- tetragonal Bi2OS2(001)/cubic PbS(100) heterostructure: ML-r²SCAN+rVV10 with HSE06 band edges Ev(film) - Ev(substrate) -0.94 eV
- cubic CdTe(110)/tetragonal Ga2AsP(100) [zincblende (110)] heterostructure: ML-r²SCAN+rVV10 with HSE06 band edges Ev(film) - Ev(substrate) -0.30 eV
- cubic GaSb(110)/rhombohedral KErTe2(10-11) heterostructure: ML-r²SCAN+rVV10 with HSE06 band edges (remark: 4f levels left out) Ev(film) - Ev(substrate) 0.79 eV
- R-3m GeSb2Te4(0001) on R-3c Al2O3(01-12): ML-r²SCAN+rVV10 with HSE06 band edges Ev(film) - Ev(substrate) 3.28 eV
- β-BaB2O4(11-20)/trigonal BaMg2Sb2(0001) heterostructure: ML-r²SCAN+rVV10 with HSE06 band edges Ev(film) - Ev(substrate) -4.36 eV
- cubic YN(100)/cubic BeS(110) heterostructure: ML-r²SCAN+rVV10 with HSE06 band edges Ev(film) - Ev(substrate) 1.73 eV
- orthorhombic MoO3(100)/cubic PbS(110) heterostructure: ML-r²SCAN+rVV10 with HSE06 band edges Ev(film) - Ev(substrate) -2.97 eV
- orthorhombic NdRhO3(100)/orthorhombic Rh2O3(100) heterostructure: ML-r²SCAN+rVV10 with HSE06 band edges (remark: 4f levels left out) Ev(film) - Ev(substrate) 0.03 eV